Estimates for ideal, clean interfaces

When cubic RbAu(110) covered by monoclinic Sb<sub>2</sub>AsS<sub>2</sub>(20-1) is calculated with ML-estimated r²SCAN+rVV10, the work of separation is 0.7 J/m².
When cubic GaSb(100) covered by trigonal Ni<sub>2</sub>In<sub>3</sub>(01-11) is calculated with ML-estimated r²SCAN+rVV10 (remark: this method failed a lab check: work of separation), the work of separation is 1.36 J/m².
When Fm-3m Al(111) on P63/mmc K3P(0001) is calculated with ML-estimated r²SCAN+rVV10 (remark: this method failed a lab check: work of separation), the work of separation is 0.43 J/m².
When cubic RbMnF<sub>3</sub>(100) covered by cubic NiMnSb(100) is calculated with ML-estimated r²SCAN+rVV10 (remark: this method failed a lab check: work of separation), the work of separation is 1.34 J/m².
We ran ML-estimated r²SCAN+rVV10 on cubic CaSe(100) covered by orthorhombic NiGe(011) (remark: this method failed a lab check: work of separation) and found that its work of separation is 0.62 J/m².
We ran ML-estimated r²SCAN+rVV10 on cubic BaMoO<sub>3</sub>(100) covered by tetragonal In(001) and found that its work of separation is 1.11 J/m².
When Pm-3m PrHg(110) on I41md NbAs(001) is calculated with ML-estimated r²SCAN+rVV10, the work of separation is 2.79 J/m².
We ran ML-estimated r²SCAN+rVV10 on Fm-3m PrH2(111) on Cmcm TaB(010) and found that its work of separation is 3.07 J/m².
When orthorhombic RuB<sub>2</sub>(100) covered by cubic HfIr<sub>3</sub>(111) is calculated with ML-estimated r²SCAN+rVV10, the work of separation is 4.75 J/m².
We ran ML-estimated r²SCAN+rVV10 on orthorhombic CrB(010) covered by cubic Rh(100) and found that its work of separation is 5.33 J/m².
When cubic CdTe(110) covered by hexagonal Ru<sub>7</sub>B<sub>3</sub>(11-20) is calculated with ML-estimated r²SCAN+rVV10 (remark: this method failed a lab check: work of separation), the work of separation is 1.93 J/m².
When TiO2-terminated SrTiO<sub>3</sub>(001) (cubic perovskite type) with a Nb(110) overlayer is calculated with ML-estimated r²SCAN+rVV10 (remark: this method failed a lab check: a work of adhesion's change between two substrates), the work of separation is 2.76 J/m².
When tetragonal Ba<sub>2</sub>ZrO<sub>4</sub>(001) covered by rhombohedral B<sub>13</sub>C<sub>2</sub>(0001) is calculated with ML-estimated r²SCAN+rVV10 (remark: this method failed a lab check: work of separation), the work of separation is 1.09 J/m².
We ran ML-estimated r²SCAN+rVV10 on cubic SrN<sub>2</sub>O<sub>6</sub>(100) covered by cubic Pb(100) (remark: this method failed a lab check: work of separation) and found that its work of separation is 0.3 J/m².
When hexagonal Zr(10-11) covered by trigonal Co<sub>2</sub>AlSi<sub>2</sub>(0001) is calculated with ML-estimated r²SCAN+rVV10, the work of separation is 4.3 J/m².
When Ni(111) on Sr-ended SrZrO3(010) (orthorhombic perovskite structure) is calculated with ML-estimated r²SCAN+rVV10 (remark: this method failed a lab check: a work of adhesion's change between two substrates), the work of separation is 1.3 J/m².
When trigonal Ni<sub>2</sub>In<sub>3</sub>(01-11) covered by cubic CoGa(110) is calculated with ML-estimated r²SCAN+rVV10, the work of separation is 2.33 J/m².
We ran ML-estimated r²SCAN+rVV10 on tetragonal Pt<sub>2</sub>Si(101) covered by hexagonal Ti<sub>3</sub>Al(10-10) and found that its work of separation is 3.94 J/m².
We ran ML-estimated r²SCAN+rVV10 on cubic CaS(100) covered by hexagonal ThNi<sub>2</sub>(10-11) (remark: this method failed a lab check: work of separation) and found that its work of separation is 0.9 J/m².
We ran ML-estimated r²SCAN+rVV10 on cubic Rb<sub>2</sub>Se(110) covered by cubic PdGa(110) (remark: this method failed a lab check: work of separation) and found that its work of separation is 0.79 J/m².
We ran ML-estimated r²SCAN+rVV10 on tetragonal LaCuOSe(100) covered by cubic CdSe(110) and found that its work of separation is 0.56 J/m².
We ran ML-estimated r²SCAN+rVV10 on hexagonal Tm(10-11) covered by monoclinic CuAl(11-2) and found that its work of separation is 3 J/m².
We ran ML-estimated r²SCAN+rVV10 on P-6m2 WN(0001) on P63/mmc AgCoO2(0001) (remark: this method failed a lab check: work of separation) and found that its work of separation is 3.04 J/m².
We ran ML-estimated r²SCAN+rVV10 on hexagonal InN(10-10) covered by tetragonal InGaAs<sub>2</sub>(001) [zincblende (100)] and found that its work of separation is 1.54 J/m².
When orthorhombic PbZrO<sub>3</sub>(001) covered by cubic Fe<sub>3</sub>O<sub>4</sub>(100) is calculated with ML-estimated r²SCAN+rVV10 (remark: this method failed a lab check: work of separation), the work of separation is 1.99 J/m².
We ran ML-estimated r²SCAN+rVV10 on P63/mmc Ti2AlC(0001) on Fm-3m PtSn2(111) and found that its work of separation is 2.91 J/m².
We ran ML-estimated r²SCAN+rVV10 on TiO<sub>2</sub>(100) [P4<sub>2</sub>/mnm] covered by trigonal Ta<sub>2</sub>C(0001) (remark: this method failed a lab check: work of separation) and found that its work of separation is 2.47 J/m².
We ran ML-estimated r²SCAN+rVV10 on cubic Ag(110) covered by tetragonal Nb<sub>21</sub>S<sub>8</sub>(110) and found that its work of separation is 2.91 J/m².
We ran ML-estimated r²SCAN+rVV10 on cubic YIr<sub>2</sub>(111) covered by cubic Ir<sub>2</sub>P(111) and found that its work of separation is 3.63 J/m².
We ran ML-estimated r²SCAN+rVV10 on cubic ScAs(100) covered by cubic Co(100) and found that its work of separation is 2.37 J/m².
We ran ML-estimated r²SCAN+rVV10 on tetragonal MnPt(110) covered by hexagonal Os(0001) and found that its work of separation is 4.56 J/m².
We ran ML-estimated r²SCAN+rVV10 on AlF<sub>3</sub>(11−20) (rhombohedral trifluoride type) with an Ag(111) overlayer (remark: this method failed a lab check: a work of adhesion's change between two substrates) and found that its work of separation is 0.28 J/m².